Estimates for ideal, clean interfaces

1. P(010) with a Po(100) overlayer: surrogate r2SCAN+rVV10 (remark: this method failed a lab check: work of separation) W_sep 0.4 J/m^2
2. TiN(001) coating on β-silicon nitride-structured Si3N4(0001): surrogate r2SCAN+rVV10 (remark: this method failed its lab check) W_sep 1.7 J/m^2
3. Y(0001) coating on WO2(111): surrogate r2SCAN+rVV10 (remark: this method has passed no lab check, and failed one on pairs that react) W_sep 2.8 J/m^2
4. LiCl(100) with a Pt6Si5(001) overlayer: surrogate r2SCAN+rVV10 (remark: this method failed a lab check: work of separation) W_sep 0.4 J/m^2
5. NbAs(103) with a V3Sb(100) overlayer: surrogate r2SCAN+rVV10 W_sep 2.9 J/m^2
6. t-ZrO2(100) with a PbTe(110) overlayer: surrogate r2SCAN+rVV10 W_sep 0.6 J/m^2
7. Ce(111) on Mo2C(111) (ζ-Fe2N structure): surrogate r2SCAN+rVV10 (remark: this method has passed no lab check, and failed one on pairs that react) W_sep 3.6 J/m^2
8. MgTe(11-20) with a NbRh3(100) overlayer: surrogate r2SCAN+rVV10 (remark: this method failed a lab check: work of separation) W_sep 2.2 J/m^2
9. NbAu2(10-10) with a Cr3Si(110) overlayer: surrogate r2SCAN+rVV10 W_sep 5.3 J/m^2
10. I4/mcm CoSn2(101) on P42/mnm GeO2(110): surrogate r2SCAN+rVV10 (remark: this method failed a lab check: work of separation) W_sep 0.9 J/m^2
11. Cr3C(001) with a Pt2Ge(10-10) overlayer: surrogate r2SCAN+rVV10 W_sep 5 J/m^2
12. Bi2TeO5(100) with a Co2FeSi(100) overlayer: surrogate r2SCAN+rVV10 (remark: this method failed a lab check: work of separation) W_sep 1.6 J/m^2
13. NaInSe2(01-12) with a Zr5Al3C(0001) overlayer: surrogate r2SCAN+rVV10 (remark: this method failed a lab check: work of separation) W_sep 2.3 J/m^2
14. WC(10-10) with a LuIr2(111) overlayer: surrogate r2SCAN+rVV10 W_sep 4.2 J/m^2
15. CuAu3(100) with a TaO2(100) overlayer: surrogate r2SCAN+rVV10 W_sep 1.1 J/m^2
16. P4/mmm PdHg(101) on Pm-3m Ti3AlC(110): surrogate r2SCAN+rVV10 W_sep 3.4 J/m^2
17. Y(0001) coating on SrMoO4(001): surrogate r2SCAN+rVV10 (remark: this method failed a lab check: a work of adhesion's change between two substrates) W_sep 2.1 J/m^2
18. SrF2(110) with a PrMg(110) overlayer: surrogate r2SCAN+rVV10 (remark: this method failed a lab check: work of separation) W_sep 0.8 J/m^2
19. KLaTe2(0001) with a Bi(0001) overlayer: surrogate r2SCAN+rVV10 (remark: this method failed a lab check: work of separation) W_sep 0.2 J/m^2
20. AlN(10-10) with a Li(110) overlayer: surrogate r2SCAN+rVV10 (remark: this method failed a lab check: work of separation) W_sep 1.6 J/m^2
21. ScCl3(0001) with a CdZnTe2(100) [zincblende (110)] overlayer: surrogate r2SCAN+rVV10 W_sep 0.2 J/m^2
22. I4/mcm Zr2Si(101) on Pnnm CaBr2(010): surrogate r2SCAN+rVV10 (remark: this method failed a lab check: work of separation) W_sep 0.9 J/m^2
23. Pd(111) coating on Nb2C(0001): surrogate r2SCAN+rVV10 (remark: this method has passed no lab check, and failed one on pairs that react) W_sep 5.4 J/m^2
24. 4H SiC(0001)A with a VH2(111) overlayer: surrogate r2SCAN+rVV10 (remark: this method failed a lab check: work of separation) W_sep 3.4 J/m^2